Surrogate-model predictions

Q: What does ML-predicted r2SCAN give for substitutional W on the N sublattice diffusing with a N vacancy in WC-type TaN?
A: The diffusion barrier is 4.93 eV.

Task: estimate the estimated r2SCAN result for P on O moving with a neighbouring V_O with charge +1 in Ga2O3 in C2/m (β-phase).
Answer: migration barrier 2.41 eV

Q: What does ML-predicted HSE06 give for the As_Zn substitutional defect adjacent to a single Ag atom replacing Ga in InGaZnO4 in P2/m (an ordered alloy) (remark: shallow levels aren't counted)?
A: The transition level below conduction band (+1/0) is 0.64 eV.

Task: estimate the ML-predicted HSE06 result for a complex of zirconium substituting for hafnium and an extra, interstitial iron atom in monoclinic HfO2.
Answer: energy released by the reaction Zr_Hf(0) + Fe_i(0) → Zr_Hf–Fe_i(0) 0.08 eV